Crystal; Theory; Remark; Estimated Tauc gap energy ET [eV]
melt-quenched amorphous P28Se65Te7; ML-r2SCAN with HSE06's shift; "a learned potential made the glass; this method failed a lab check"; 1.45
amorphous Zr25Te75; ML-r2SCAN with HSE06's shift; "a learned potential made the glass; this method failed a lab check"; 0.99
amorphous Ga55B24Si21 oxide; ML-r2SCAN with HSE06's shift; "a learned potential made the glass; this method failed a lab check"; 4.48
melt-quenched amorphous Se41Te36Zr23; ML-r2SCAN with HSE06's shift; "a learned potential made the glass; this method failed a lab check"; 1.11
melt-quenched amorphous S74Si5Te21; ML-r2SCAN with HSE06's shift; "a learned potential made the glass; this method failed a lab check"; 1.26
amorphous Sn61Bi27Si6Fe6 oxide; ML-r2SCAN with HSE06's shift; "a learned potential made the glass; this method failed a lab check"; 3.01
amorphous La48P31Te21 oxide; ML-r2SCAN with HSE06's shift; "a learned potential made the glass; this method failed a lab check"; 4.43
amorphous B50Y32Al18 oxynitride with 46% N; ML-r2SCAN with HSE06's shift; "a learned potential made the glass; this method failed a lab check"; 4.33
glassy 77.3HfO2·15.3Ta2O5·7.4La2O3; ML-r2SCAN with HSE06's shift; "a learned potential made the glass; this method failed a lab check"; 5.04
melt-quenched amorphous Hf0.55Zr0.24Si0.11Al0.1O1.95; ML-r2SCAN with HSE06's shift; "a learned potential made the glass; this method failed a lab check"; 5.42
melt-quenched amorphous Zr0.86W0.14O2.14; ML-r2SCAN with HSE06's shift; "a learned potential made the glass; this method failed a lab check"; 4.30
melt-quenched amorphous Nb0.47La0.37Ta0.16O2.13; ML-r2SCAN with HSE06's shift; "a learned potential made the glass; this method failed a lab check"; 4.56
melt-quenched amorphous Al0.47Zr0.31Y0.22O1.655; ML-r2SCAN with HSE06's shift; "a learned potential made the glass; this method failed a lab check"; 5.49
amorphous Ti69Al22Nb5Bi4 oxide; ML-r2SCAN with HSE06's shift; "a learned potential made the glass; this method failed a lab check"; 4.02
melt-quenched amorphous Ta0.54Zr0.36Y0.06Nb0.04O2.26; ML-r2SCAN with HSE06's shift; "a learned potential made the glass; this method failed a lab check"; 4.70
melt-quenched amorphous Al0.64Si0.18B0.18O1.59; ML-r2SCAN with HSE06's shift; "a learned potential made the glass; this method failed a lab check"; 6.19
melt-quenched amorphous SiZrCaOxNy (Si:Zr:Ca = 51:35:14, O:N = 88:12); ML-r2SCAN with HSE06's shift; "a learned potential made the glass; this method failed a lab check"; 4.64
melt-quenched amorphous SiTaOxNy (Si:Ta = 94:6, O:N = 9:91); ML-r2SCAN with HSE06's shift; "a learned potential made the glass; this method failed a lab check"; 3.75
melt-quenched amorphous Se64Si36; ML-r2SCAN with HSE06's shift; "a learned potential made the glass; this method failed a lab check"; 2.59
melt-quenched amorphous B23Ge14S63; ML-r2SCAN with HSE06's shift; "a learned potential made the glass; this method failed a lab check"; 2.62
amorphous Hf73Co27 oxynitride with 48% N; ML-r2SCAN with HSE06's shift; "a learned potential made the glass; this method failed a lab check"; 3.08
melt-quenched amorphous SiMgOxNy (Si:Mg = 89:11, O:N = 38:62); ML-r2SCAN with HSE06's shift; "a learned potential made the glass; this method failed a lab check"; 4.96
amorphous Fe91B9 oxynitride with 50% N; ML-r2SCAN with HSE06's shift; "a learned potential made the glass; this method failed a lab check"; 2.87
melt-quenched amorphous Ge24Sb6Se38Te32; ML-r2SCAN with HSE06's shift; "a learned potential made the glass; this method failed a lab check"; 0.99